Surrogate-model predictions for real and hypothetical materials.

β-Al1.5In0.25Ga0.25O3/β-Al0.5In0.5GaO3 on β-Al0.5In0.25Ga1.25O3(−201)
functional: an ML model of a dielectric-dependent hybrid + SOC
remark: this method failed a lab check
conduction band offset Ec(β-Al0.5In0.5GaO3) − Ec(β-Al1.5In0.25Ga0.25O3): -0.83 eV

interface of YGaxLu1−xO3 (x = 0.75) with LaAlxSc1−xO3 (x = 0.5), pseudomorphic on LSAT(001)
functional: an ML model of a dielectric-dependent hybrid + SOC
remark: this method failed a lab check
conduction band offset Ec(LaAl0.5Sc0.5O3) − Ec(YGa0.75Lu0.25O3): 0.06 eV

interface of LaScO3 with LaxY1−xScO3 (x = 0.5), pseudomorphic on AgTa0.25Sb0.75O3(001)
functional: an ML model of a dielectric-dependent hybrid + SOC
remark: this method failed a lab check
conduction band offset Ec(La0.5Y0.5ScO3) − Ec(LaScO3): 0.12 eV

SrHf0.75Ti0.25O3/AgNbO3 on Ba0.5Pb0.5Zr0.5Sn0.5O3(001)
functional: an ML model of a dielectric-dependent hybrid + SOC
remark: this method failed a lab check
conduction band offset Ec(AgNbO3) − Ec(SrHf0.75Ti0.25O3): -1.53 eV